* La5Mg8Sn8 (C2/m, no. 12): ML-r²SCAN imaginary part of the relative permittivity at 633 nm 21.4
* ZnMg2AgGa (I4mm, no. 107): ML-r²SCAN imaginary part of the relative permittivity at 633 nm 23.6
* Ag4In2Ga (P3m1, no. 156): ML-r²SCAN imaginary part of the relative permittivity at 633 nm 17.0
* Zr2Pt (Pnma, no. 62): ML-r²SCAN imaginary part of the relative permittivity at 633 nm 20.7